ML estimates for known or invented materials (not calculations).

compound; symmetry; theory; result
Ti₂Ta₃Hg₂C₄; P3̄m1; ML-r²SCAN; plasma frequency ωp 3.66 eV
Sc₂SbTe; R3̄m; ML-r²SCAN; E_form -1.25 eV per atom